{"formula": "CdPb2TeO6", "sg": "#15", "xc": "ML-DFT (r2SCAN)", "remark": "without LO-TO splitting", "highest phonon wavenumber at q = 0 (without LO–TO splitting) [cm⁻¹]": 699}
{"formula": "Sr7K2Te8", "sg": "#164", "xc": "ML-hybrid DFT (HSE06)", "high-frequency dielectric constant": 4.93}
{"formula": "AuAgBaTe2", "sg": "#42", "xc": "ML-r2SCAN+rVV10", "compression modulus [GPa]": 39.4}
{"formula": "amorphous Ga14Te49As37", "xc": "ML-r2SCAN+D3", "remark": "a learned potential made the glass", "formation energy [eV atom⁻¹]": -0.02}
{"formula": "cubic C(111) on anosovite-type Ta3N5(001)", "xc": "ML-r2SCAN+rVV10 with HSE06 band edges", "valence band offset Ev(C) − Ev(Ta3N5) [eV]": 0.38}
{"formula": "crystalline NbTiC2 on a-ZrO2, with 4.5 interfacial O atoms per nm²", "xc": "ML-DFT (r2SCAN)", "remark": "a learned potential made the glass; this method failed a lab check", "effective workfunction Φ_eff [eV]": 3.66}
{"formula": "largely disordered Zr3Pt on a-ZrO2, with 4.5 interfacial O atoms per nm²", "xc": "ML-DFT (r2SCAN)", "remark": "a learned potential made the glass; this method failed a lab check", "effective workfunction Φ_eff [eV]": 3.57}
{"formula": "In5La2Zr4", "sg": "#10", "xc": "ML-DFT (PBEsol)", "compression modulus [GPa]": 75}
{"formula": "Zn2OF3", "sg": "#8", "xc": "ML-r2SCAN+U", "mh* [m₀]": 6.2}
{"formula": "Am2ZnSrS5", "sg": "#140", "xc": "ML-DFT (r2SCAN)", "enthalpy of formation [eV atom⁻¹]": -1.83}
{"formula": "In5AgSc6", "sg": "#10", "xc": "ML-DFT (r2SCAN)", "plasma frequency [eV]": 2.91}
{"formula": "Mg2HgTe3", "sg": "Fdd2", "case": "Hg and Mg on each other's sites, charge: 0", "xc": "ML-DFT (r2SCAN)", "site-exchange energy for two neighboring atoms [eV]": 0.03}
{"formula": "amorphous La56Ta35Hf9 oxide", "xc": "ML-r2SCAN+rVV10", "remark": "a learned potential made the glass", "mass density ρm [g cm⁻³]": 7.24}
{"formula": "Cd3ZnTl8Te16", "sg": "#47", "xc": "ML-r2SCAN+rVV10", "r2SCAN-BTE orientationally averaged lattice thermal conductivity at 300 K in the isotopically pure limit [W/(m·K)]": 0.33}
{"formula": "amorphous W47Al34Hf19 oxide", "xc": "ML-DFT (r2SCAN)", "remark": "a learned potential made the glass", "zero-frequency dielectric constant": 9.4}
{"formula": "B2O2S", "sg": "#164", "xc": "ML-r2SCAN+rVV10", "enthalpy of formation [eV atom⁻¹]": -1.84}